Surrogate-model predictions

With ML-hybrid DFT (HSE06), we obtain for La on the Ge site complexed with As on the O site in alpha-quartz GeO2 in #152 a binding energy (positive if they attract) (As_O(-1) + La_Ge(-1) → As_O–La_Ge(-2)) of -0.41 eV.
With ML-estimated hybrid DFT (HSE06), we obtain for O at a substitutional site complexed with N at a substitutional site in cubic diamond (C) a binding energy (positive if they attract) (N_C(+1) + O_C(0) → N_C–O_C(+1)) of 2.51 eV.
Calculations on I on the O site complexed with F on the O site in bixbyite In2O3 in #206 with ML-predicted hybrid DFT (HSE06) yield a binding energy (positive if they attract) (between neutral defects) of -0.12 eV.
Calculations on interstitial Be complexed with Y on the Sn site in rutile O2Sn in #136 with ML-hybrid DFT (HSE06) yield a binding energy (positive if they attract) (Fermi level at mid-gap) of 1.3 eV.
Calculations on Sn on the C site complexed with Au on the Si site in 4H-CSi in #186 with ML-estimated hybrid DFT (HSE06) (remark: shallow levels aren't counted) yield a transition level above valence band (+2/+1) of 0.24 eV.
With estimated hybrid DFT (HSE06), we obtain for vanadium migration by the interstitial mechanism in BAs in F-43m (zinc-blende, charge 0) a migration barrier of 2.5 eV.
Calculations on interstitial Sr diffusion in S2W in #194 (bulk 2H, q=+2) with estimated hybrid DFT (HSE06) yield a migration barrier of 1.36 eV.
With ML-hybrid DFT (HSE06), we obtain for Si on the Zr site complexed with Be on the Zr site in ordered Hf0.5Zr0.5O2 in #7 (ordered arrangement of the alloy atoms) (remark: shallow levels aren't counted) a transition level above valence band (+1/0) of 0.98 eV.